crystal & method & remark & density ρ [g cm⁻³] \\
\hline
amorphous Ge28Sb14Se58 & ML-r2SCAN+rVV10 & a learned potential made the glass & 4.74 \\
non-crystalline Ge$_{75}$As$_{8}$Sb$_{17}$ (at.%) & ML-r2SCAN+rVV10 & a learned potential made the glass & 5.49 \\
non-crystalline Ge$_{5}$Sb$_{22}$Te$_{28}$Se$_{45}$ (at.%) & ML-r2SCAN+rVV10 & a learned potential made the glass & 5.24 \\
non-crystalline Ge$_{29}$Sb$_{33}$Te$_{11}$Se$_{27}$ (at.%) & ML-r2SCAN+rVV10 & a learned potential made the glass & 5.42 \\